Task: estimate the ML model of an optimally tuned hybrid with spin-orbit coupling result for orthorhombic SnBa3TeS4 in Cmcm.
Answer: predicted bandgap energy 3.22 eV

Task: estimate the ML-HSE result for trigonal YCd6KTe8 in P-3m1.
Answer: predicted bandgap energy 1.74 eV

Q: What does ML-HSE give for monoclinic HfO5Se in C2/c?
A: The predicted bandgap energy is 4.83 eV.

Q: What does ML-HSE give for tetragonal AlInF4 in P4/mmm?
A: The predicted bandgap energy is 3.85 eV.